Surrogate-model predictions

When Ti2AlC(0001) on a CaTiO3(001) substrate is calculated with ML-predicted r²SCAN+rVV10 (remark: this method failed a lab check: work of separation), the work per unit area to separate the interface into two free surfaces is 2.7 J m⁻². When C2/m TiO(20-1) on P6/mmm LaGa2(10-11) is calculated with ML-predicted r²SCAN+rVV10, the work per unit area to separate the interface into two free surfaces is 1.5 J m⁻². We ran ML-predicted r²SCAN+rVV10 on Pb(001) on Ti-ended Ti2SnC(0001) (211 MAX structure) (remark: this method has passed no lab check, and failed one on pairs that react) and found that its reversible work per unit area to separate the interface into two free surfaces is 2.5 J m⁻². We ran ML-predicted r²SCAN+rVV10 on Ti5Si3(10-10) on a Pd3S(001) substrate and found that its work per unit area to separate the interface into two free surfaces is 4.5 J m⁻². When Tl(0001) on a Ba2ZnBi2(010) substrate is calculated with ML-predicted r²SCAN+rVV10 (remark: this method failed a lab check: work of separation), the work per unit area to separate the interface into two free surfaces is 0.7 J m⁻². We ran ML-predicted r²SCAN+rVV10 on Ge(110) on a Sr2Ta2O7(010) substrate and found that its work per unit area to separate the interface into two free surfaces is 0.6 J m⁻². When bcc W(110) on a ZnCl2(010) substrate is calculated with ML-predicted r²SCAN+rVV10 (remark: this method failed a lab check: work of separation), the work per unit area to separate the interface into two free surfaces is 1.4 J m⁻². When cubic TaN(100) on a TiRu(100) substrate is calculated with ML-predicted r²SCAN+rVV10, the work per unit area to separate the interface into two free surfaces is 4.9 J m⁻².